Machine-learning estimates, not calculations

{"compound": "P42/n Nb3Si(100) on P63/mcm Nb5N6(10-10)", "method": "ML-estimated r2SCAN+rVV10", "W_sep [J/m2]": 4.5}